a-Si0.48Sc0.28Al0.15La0.09O1.04N0.47 by an ML model of a learned potential -> density 3.47 g/cm^3
film of cuprite Cu2O (111) on orthorhombic Mg2SiO4 (100) by ML-r²SCAN+rVV10 with HSE06 band edges -> valence-band edge of Cu2O above that of Mg2SiO4 2.71 eV